Output of a DFT surrogate for possibly hypothetical materials (not calculations)

Q: What does ML-HSE06 with spin-orbit coupling where it matters, over all directions give for VTi₂Li₂N₅ (P1̄) (carriers: electrons)?
A: The electron effective mass is 0.9 m_e.

Task: estimate the ML-r²SCAN result for Ti₂Sr₃O₇ (P4/mmm).
Answer: electron effective mass 0.7 m_e

Q: What does ML-r²SCAN, without spin-orbit coupling, over all directions give for C26H16N2S2 (P-1)?
A: The electron effective mass is 4 m_e.

Task: estimate the ML-r²SCAN+U result for MgV₄O₁₀·4H₂O (P1̄).
Answer: electron effective mass 9 m_e

Task: estimate the ML-r²SCAN result for PtFe₃Tl₂S₆ (P3̄m1).
Answer: electron effective mass 1.5 m_e

Task: estimate the ML-r²SCAN+rVV10 result for LiNaRb₂I₄ (P4/nmm).
Answer: electron effective mass 0.3 m_e

Q: What does ML-r²SCAN+rVV10 give for Li₁₆H₁₂FIO₂Se (P1̄)?
A: The electron effective mass is 0.9 m_e.

Task: estimate the ML-r²SCAN+rVV10 result for LiK₂As (Cmcm).
Answer: electron effective mass 0.23 m_e

Task: estimate the ML-r²SCAN result for PaCa₂Na₃O₆ (C2/m).
Answer: electron effective mass 29 m_e

Q: What does ML-r²SCAN give for Ca₅O₁₃P₃ (P6₃/m)?
A: The electron effective mass is 11 m_e.

Task: estimate the ML-r²SCAN, without spin-orbit coupling, over all directions result for CdZn₂Sr₃S₆ (Pna2₁).
Answer: electron effective mass 0.3 m_e

Q: What does ML-r²SCAN+rVV10 give for SbPS₃ (P2₁/c)?
A: The electron effective mass is 0.8 m_e.

Task: estimate the ML-r²SCAN result for Zr₄Ba₂P₆CO₂₇ (P222₁).
Answer: electron effective mass 19 m_e

Task: estimate the ML-r²SCAN result for V₂Nb₂CaO₁₁ (Cm).
Answer: electron effective mass 1.2 m_e

Task: estimate the ML-r²SCAN result for LiBSe₂ (R3̄m).
Answer: electron effective mass 0.5 m_e

Q: What does ML-r²SCAN give for W6IrO12 (R-3)?
A: The electron effective mass is 6 m_e.